ML estimates for possibly hypothetical materials (not first-principles results)

CsAgC2 (P42/mmc); ML-HSE; estimated band gap 3.50 eV
Pb$_{2}$TmSbO$_{6}$ (P$\bar{1}$); ML-HSE (remark: 4f levels left out); estimated band gap 3.64 eV
Rb$_{4}$U$_{5}$O$_{16}$Cl$_{2}$ (P2$_{1}$/c); ML-HSE; estimated band gap 3.51 eV
KSc$_{5}$Se$_{8}$ (C2/m); ML-DD-RSH-CAM with spin-orbit coupling; estimated band gap 2.10 eV
Mg$_{5}$TeS$_{4}$ (I$\bar{4}$m2); an ML model of an optimally tuned hybrid with spin-orbit coupling; estimated band gap 3.54 eV
Sr$_{2}$GeB$_{2}$S$_{6}$ (Pnma); ML-HSE; estimated band gap 3.40 eV
LaNbO$_{4}$ (Cmc2$_{1}$); ML-DD-r2SCANH with spin-orbit coupling; estimated band gap 5.13 eV
RbPdBr14 (P1); ML-HSE; estimated band gap 1.00 eV
Cs$_{3}$AgO$_{2}$ (R32); ML-HSE; estimated band gap 2.78 eV
C11H14BrSO2 (P-1); ML-HSE; estimated band gap 3.87 eV
SmNTe (P2/m); ML-HSE (remark: 4f levels left out); estimated band gap 0.82 eV
Bi$_{8}$CoSi$_{7}$O$_{28}$ (P1); ML-HSE; estimated band gap 1.60 eV